{"compound": "Y2In contact to GaN(000-1)", "method": "ML-r2SCAN with HSE06 band edges", "remark": "this method failed a lab check", "n-type Schottky barrier [eV]": 0.6}
{"compound": "CaAg contact to Ge(111)", "method": "ML-r2SCAN with HSE06 band edges", "remark": "this method failed a lab check", "n-type Schottky barrier [eV]": 0.4}
{"compound": "RuGa contact to c-BN(110)", "method": "ML-r2SCAN with HSE06 band edges", "remark": "this method failed a lab check", "n-type Schottky barrier [eV]": 2.9}
{"compound": "WIr3 contact to Si(111)", "method": "ML-r2SCAN with HSE06 band edges", "remark": "this method failed a lab check", "n-type Schottky barrier [eV]": 0.7}
{"compound": "VRh3 on AlN(0001)", "method": "ML-r2SCAN with HSE06 band edges", "remark": "this method failed a lab check", "n-type Schottky barrier [eV]": 3.3}
{"compound": "MgB2 contact to AlGaN2(0001)", "method": "ML-r2SCAN with HSE06 band edges", "remark": "this method failed a lab check", "n-type Schottky barrier [eV]": 1.6}
{"compound": "RhGa on 6H-SiC(000-1)", "method": "ML-r2SCAN with HSE06 band edges", "remark": "this method failed a lab check", "n-type Schottky barrier [eV]": 1.3}
{"compound": "PdH contact to GaN(0001)", "method": "ML-r2SCAN with HSE06 band edges", "remark": "this method failed a lab check", "n-type Schottky barrier [eV]": 1.6}
{"compound": "CuS2 contact to AlGaN2(0001)", "method": "ML-r2SCAN with HSE06 band edges", "remark": "this method failed a lab check", "n-type Schottky barrier [eV]": 1.4}
{"compound": "ErH2 contact to Ge(111)", "method": "ML-r2SCAN with HSE06 band edges", "remark": "this method failed a lab check; 4f levels left out", "n-type Schottky barrier [eV]": 0.4}
{"compound": "VIr3 contact to O-terminated diamond(100)", "method": "ML-r2SCAN with HSE06 band edges", "remark": "this method failed a lab check", "n-type Schottky barrier [eV]": 3.3}
{"compound": "ZrNi2Ga contact to SiGe(100)", "method": "ML-r2SCAN with HSE06 band edges", "remark": "this method failed a lab check", "n-type Schottky barrier [eV]": 0.5}
{"compound": "IrO2 contact to c-BN(001)", "method": "ML-r2SCAN with HSE06 band edges", "remark": "this method failed a lab check", "n-type Schottky barrier [eV]": 4.4}
{"compound": "MgRh contact to SiGe(110)", "method": "ML-r2SCAN with HSE06 band edges", "remark": "this method failed a lab check", "n-type Schottky barrier [eV]": 0.7}
{"compound": "HfSn on Si(110)", "method": "ML-r2SCAN with HSE06 band edges", "remark": "this method failed a lab check", "n-type Schottky barrier [eV]": 0.3}
{"compound": "CuAl contact to AlP(001)", "method": "ML-r2SCAN with HSE06 band edges", "remark": "this method failed a lab check", "n-type Schottky barrier [eV]": 0.7}